InAlP2(001) covered by ZrNi
functional: ML-r²SCAN
specific interface energy γi: -0.57 J/m2

monoclinic Mn2SSe6 (C2/m)
functional: ML-r2SCAN+rVV10
bulk modulus B0: 34.0 GPa

trigonal Li2ScIn5Se9S (P-3m1)
functional: ML-r²SCAN
estimated energy gap: 0.85 eV

cubic MnYPt4Se8 (F-43m), at 300 K
functional: ML-r²SCAN
phonon thermal conductivity of the isotopically pure crystal: 3.4 W/(m K)

AlAs0.625P0.375/AlAs0.5625P0.4375 interface, strained to Ge (001)
functional: ML-HSE06+SOC
remark: this method failed a lab check
valence-band offset (first layer minus the second layer): 0.02 eV

monoclinic Sr3Al2P4 (C2/c), Al antisite on the P site
functional: ML-r2SCAN with HSE06 band edges
remark: further charges may be stable
(0/-) charge transition level above the VBM: 1.08 eV

Sn4Ni2O (Fd-3m), O migration by the vacancy mechanism, path: the easiest
functional: ML-r2SCAN on a learned potential's paths
E_mig: 2.12 eV

(110) orthorhombic CuBe2AlPo4 surface (Pmn21)
functional: ML-r2SCAN+rVV10
ionization potential (IP): 4.76 eV

orthorhombic MnPtSe4 (Pna21)
functional: ML-r2SCAN+rVV10, from the Fermi surface
average plasma frequency: 1.09 eV

rhombohedral SrCN2 (R-3m), O-for-N substitution
functional: ML-r2SCAN with HSE06 band edges
remark: further charges may be stable
(0/-) charge transition level above the VBM: 3.19 eV

(102) tetragonal ordered Hg0.5Zn0.5Se surface (I-42d), from the bulk band edges
functional: ML-r²SCAN
ionization potential (IP): 5.67 eV

orthorhombic PbCr2SeO8 (Cmmm)
functional: ML-r2SCAN+U
conduction-band effective mass: 0.64 m0

(101) orthorhombic BaCa3Pb2Sn2Po6Te2 surface (Fmmm)
functional: ML-r2SCAN+rVV10
surface energy σ: 0.43 J/m2

orthorhombic KCuThTe3 (Cmcm)
functional: ML-r2SCAN+rVV10
estimated energy gap: 1.35 eV

Nb2InC (P63/mmc)
functional: ML-r²SCAN
electron-phonon resistivity at 300 K: 21.3 micro-ohm cm

a-Ta0.9Zr0.1O1.49N0.64/GaN heterojunction
functional: ML-r2SCAN with hybrid band edges
remark: a learned potential made the glass; this method failed a lab check
conduction-band offset (insulator minus the semiconductor): 0.57 eV

(001) tetragonal Mg3Pd2Ga surface (P4/mmm)
functional: ML-r²SCAN
surface energy σ: 0.98 J/m2

orthorhombic SrZn2As2 (Pnma), Zn vacancy
functional: ML-HSE
remark: further charges may be stable
(0/-) charge transition level above the VBM: 0.01 eV

LaHg2 (P63/mmc), neutral Hg vacancy, Hg-rich
functional: ML-r²SCAN
energy of formation: 1.07 eV

(102) tetragonal Ba2CaSi2O7 surface (P-421m)
functional: ML-r²SCAN
ionization potential (IP): 5.17 eV

orthorhombic KLa2CuS4 (Cmcm)
functional: ML-r2SCAN+rVV10
shear modulus: 26.1 GPa

monoclinic Rb2ZnPd2O6 (C2/m)
functional: ML-r²SCAN
E_form: -1.09 eV/atom

trigonal Ca2ZrAs2Se (P-3m1)
functional: ML-rev-vdW-DF2
estimated energy gap: 0.00 eV

rhombohedral Ca3Pd2Ag7 (R-3m), single Pd ↔ Ag site swap, charge: 0
functional: ML-r²SCAN
site-exchange energy for two neighboring atoms: 0.10 eV